According to ML-r²SCAN+rVV10, CoAl(110) on corundum-structured Ga<sub>2</sub>O<sub>3</sub>(11−20) (remark: this method failed a lab check) has a work of separation of 1.96 J m⁻².

At the ML-r²SCAN+rVV10 level, Ag<sub>3</sub>NdTe<sub>3</sub> [R-3, No. 148] shows an effective mass (holes) of 0.47 m_e.

At the ML-r²SCAN level, the (100) surface of YHg2In [Fm-3m] shows a specific surface energy of 0.79 J m⁻².

According to ML-r²SCAN+rVV10, monolayer MoSi2N4 on NbC(100) has a work of separation without relaxation of 0.46 J m⁻².

At the ML-r²SCAN level, a dilute Sr solute in Ga [Im-3m] shows a heat of solution ΔH<sub>sol</sub> from the pure element of 0.01 eV.

At the ML-r²SCAN level, Co<sub>3</sub>Pa<sub>2</sub>S<sub>2</sub>(0001) surface [R-3m, No. 166] shows a WF of 4.44 eV.

At the ML-r²SCAN level, SrZnSi2Ag2B2O10 [P21/c] shows a bulk modulus of 113 GPa.

According to ML-r²SCAN, Ra<sub>2</sub>Sn<sub>5</sub>PHN<sub>2</sub>O<sub>10</sub> [P-1, No. 2] has a mean linear CTE at 300 K of 14.5 ×10⁻⁶ K⁻¹.